Estimates, from a fitted model

For Zn0.96Sn1.04N2, the room-temperature ML-estimated electron affinity χ is 4.68 electronvolts.
As a reference point, CH6NIrCl3 [Pc] has an ML-estimated electron affinity EA of 4.54 electron volts.